Estimates for ideal, clean interfaces

Compound	Functional	Remark	Work of separation [J/m²]
Pm-3m ZrIr3(110) on P63mc BeO(10-10)	ML-predicted r²SCAN+rVV10	this method failed a lab check: work of separation	1.18
cubic VH2 (111)/orthorhombic BaCl2 (001) stack	ML-predicted r²SCAN+rVV10	this method failed a lab check: work of separation	0.35
Sc (0001)/ruthenium diboride-structured RuB2 (210)	ML-predicted r²SCAN+rVV10	this method has passed no lab check, and failed one on pairs that react	4.38
P63/mmc Ti(0001) on Fm-3m LaMg3(100)	ML-predicted r²SCAN+rVV10	-	2.41